Surrogate-model predictions for materials that may not exist (not first-principles results)

## CuGe3 [Cmce], (100) surface
ML-RPBE results
energy of adsorption of OH (GGA-RPBE): 0.06 eV

## In₀.₅Ga₀.₅P/Al₀.₃₇₅Ga₀.₆₂₅P heterojunction grown on InP(001)
ML-HSE06 with spin–orbit coupling results
remark: this method failed a lab check
conduction band offset (Al₀.₃₇₅Ga₀.₆₂₅P relative to In₀.₅Ga₀.₅P): -0.12 eV

## PdMo₄Co₃Li₅O₂₀ [P1̄]
ML-r²SCAN+U+rVV10 results
bulk modulus B: 75 GPa

## KSb₂O₈P [P1̄]
ML-DFT (r2SCAN) results
electron effective mass m*: 0.57 mₑ

## Ba2NiGa4Ge3 [P-4m2]
ML-hybrid DFT (HSE06) results
estimated bandgap energy: 0.00 eV

## PdSi on GaN(000-1)
ML-DFT (r2SCAN) results
energy per unit interface area: 1.17 J m⁻²

## BaMg₂P₂(0001) [P3̄m1]/GdAlO₃(110) [Pnma] stack
ML-r²SCAN+rVV10 results
remark: this method failed a lab check
work of separation (WoS): 1.26 J m⁻²

## Rh₅FeTi₄(001) surface [Pmmm]
ML-DFT (r2SCAN) results
workfunction: 4.27 eV

## K4PdO4 [I4/m], (120) surface
ML-DFT (r2SCAN) results
adsorption energy E_ads of H at the r2SCAN level: -1.41 eV

## Ba35ZnO36 [P3m1]
ML-DFT (r2SCAN) results
estimated bandgap energy: 2.62 eV

## interface between Pb(111) and LiF(001)
ML-r²SCAN+rVV10 results
remark: this method failed a lab check
interfacial cleavage energy: 0.25 J m⁻²

## CuEr₂RbS₄ [Cmcm], migration of the sulfur interstitial, path: the easiest
ML-r²SCAN+rVV10 on a learned potential's paths results
E_m: 0.50 eV

## SnFeMn(101) surface [I4mm]
ML-DFT (r2SCAN) results
workfunction: 4.14 eV

## amorphous SiO2/HfO2 with an oxide layer of 75% B and 25% Po
ML-DFT (r2SCAN) results
remark: a learned potential made the glass; this method failed a lab check; the HfO2 is largely crystalline
threshold voltage shift ΔV_th: -0.756 V

## GaAl2Sb3 [Cc]
ML-DFT (r2SCAN) results
modulus of rigidity (G): 33.3 GPa

## Os(0001) on TaN(11−20) (ε-TaN structure)
ML-r²SCAN+rVV10 results
remark: this method failed a lab check
interfacial cleavage energy: 3.11 J m⁻²